Surrogate-model predictions

Q: What does ML-estimated r2SCAN+rVV10 give for MgTe2(100) (Pa-3)/RuSb2(101) (Pnnm)?
A: The work of separation is 1.08 J/m².

Task: estimate the ML-estimated r2SCAN+rVV10 result for Pa-3 PdSb2(100) on P-3m1 SnSe2(0001) (remark: this method failed a lab check: work of separation).
Answer: work of separation 0.36 J/m²

Task: estimate the ML-estimated r2SCAN+rVV10 result for Pm-3m PbTiO3(110) on R-3m Bi2GeTe4(0001).
Answer: work of separation 0.2 J/m²

Task: estimate the ML-estimated r2SCAN+rVV10 result for Ta2N(0001) (P-31m)/CoSn2(110) (I4/mcm).
Answer: work of separation 3.9 J/m²

Q: What does ML-estimated r2SCAN+rVV10 give for PrOBr(001) (P4/nmm)/BaTiO3(110) (P4mm)?
A: The work of separation is 0.57 J/m².

Task: estimate the ML-estimated r2SCAN+rVV10 result for CuCl(110) (F-43m)/Rb2O(110) (Fm-3m).
Answer: work of separation 0.98 J/m²

Task: estimate the ML-estimated r2SCAN+rVV10 result for LiTl(110) (Pm-3m)/VB2(10-11) (P6/mmm).
Answer: work of separation 1.79 J/m²

Q: What does ML-estimated r2SCAN+rVV10 give for Mg(0001) (P63/mmc)/V3B2(100) (P4/mbm)?
A: The work of separation is 3.04 J/m².

Q: What does ML-estimated r2SCAN+rVV10 give for Ti2AlN(0001) (P63/mmc)/MgGeP2(100) (I-42d) (remark: this method failed a lab check: work of separation)?
A: The work of separation is 3.29 J/m².

Q: What does ML-estimated r2SCAN+rVV10 give for Ta2C(0001) (P-3m1)/Ti5Al2C3(0001) (R-3m)?
A: The work of separation is 5.43 J/m².

Q: What does ML-estimated r2SCAN+rVV10 give for Co2MnSn(111) (Fm-3m)/PtS(101) (P42/mmc) (remark: this method failed a lab check: work of separation)?
A: The work of separation is 2.64 J/m².

Q: What does ML-estimated r2SCAN+rVV10 give for Bi(01-12) (R-3m)/BaMoO3(111) (Pm-3m)?
A: The work of separation is 1.82 J/m².

Task: estimate the ML-estimated r2SCAN+rVV10 result for Co(110) (Fm-3m)/W(111) (Pm-3n).
Answer: work of separation 5.58 J/m²

Q: What does ML-estimated r2SCAN+rVV10 give for P21/c Co2Al9(101) on F-43m NiMnSb(111)?
A: The work of separation is 3.02 J/m².

Q: What does ML-estimated r2SCAN+rVV10 give for RuSi(100) (P213)/Sr4As2O(001) (I4/mmm)?
A: The work of separation is 1.93 J/m².

Task: estimate the ML-estimated r2SCAN+rVV10 result for Im-3m Ta(111) on P212121 BeO2H2(011) (remark: this method failed a lab check: work of separation).
Answer: work of separation 1.3 J/m²

Q: What does ML-estimated r2SCAN+rVV10 give for Sc3InN(110) (Pm-3m)/BaPdS2(110) (Cmcm) (remark: this method failed a lab check: work of separation)?
A: The work of separation is 2.34 J/m².

Task: estimate the ML-estimated r2SCAN+rVV10 result for ZrRh3(111) (Pm-3m)/LaZn5(0001) (P6/mmm).
Answer: work of separation 3.88 J/m²

Task: estimate the ML-estimated r2SCAN+rVV10 result for P6/mmm YGa2(10-11) on P63/m Si3N4(10-10) (remark: this method failed a lab check: work of separation).
Answer: work of separation 2.52 J/m²

Task: estimate the ML-estimated r2SCAN+rVV10 result for PtGe2(110) (Pnnm)/FeNi(101) (P4/mmm).
Answer: work of separation 2.73 J/m²

Q: What does ML-estimated r2SCAN+rVV10 give for ScNi2(100) (Fd-3m)/BaS(100) (Fm-3m) (remark: this method failed a lab check: work of separation)?
A: The work of separation is 1.18 J/m².

Task: estimate the ML-estimated r2SCAN+rVV10 result for I4/mmm TiGa3(001) on Pmmn CuTe(001).
Answer: work of separation 1.06 J/m²

Q: What does ML-estimated r2SCAN+rVV10 give for TbZn(100) (Pm-3m)/CaWO4(001) (I41/a) (remark: this method failed a lab check: work of separation)?
A: The work of separation is 2.36 J/m².

Task: estimate the ML-estimated r2SCAN+rVV10 result for Gd2BiO2(001) (I4/mmm)/NdPt2(111) (Fd-3m).
Answer: work of separation 2.95 J/m²

Task: estimate the ML-estimated r2SCAN+rVV10 result for Cmcm ZrTe5(010) on P-1 Bi4O7(010) (remark: this method failed a lab check: work of separation).
Answer: work of separation 0.24 J/m²

Task: estimate the ML-estimated r2SCAN+rVV10 result for C2/m CoGe(110) on P42/mnm MoO2(100).
Answer: work of separation 1.59 J/m²

Q: What does ML-estimated r2SCAN+rVV10 give for YPt3(111) (Pm-3m)/SnS(100) (Pnma) (remark: this method failed a lab check: work of separation)?
A: The work of separation is 1.7 J/m².

Task: estimate the ML-estimated r2SCAN+rVV10 result for the polar orthorhombic hafnia-structured ZrO2(210)/Pb(001) interface (remark: this method failed a lab check: a work of adhesion's change between two substrates).
Answer: work of separation 0.54 J/m²

Q: What does ML-estimated r2SCAN+rVV10 give for TiTe2(0001) (P-3m1)/Pt(111) (Fm-3m)?
A: The work of separation is 1.52 J/m².

Task: estimate the ML-estimated r2SCAN+rVV10 result for PaIr3(100) (Pm-3m)/RuTe2(100) (Pa-3) (remark: this method failed a lab check: work of separation).
Answer: work of separation 2.45 J/m²

Task: estimate the ML-estimated r2SCAN+rVV10 result for Hf3Ge2(110) (P4/mbm)/AlGaN2(100) (Pmc21) [wurtzite (11-20)] (remark: this method failed a lab check: work of separation).
Answer: work of separation 2.7 J/m²

Task: estimate the ML-estimated r2SCAN+rVV10 result for Ca2Si(100) (Pnma)/KErTe2(10-14) (R-3m).
Answer: work of separation 0.87 J/m²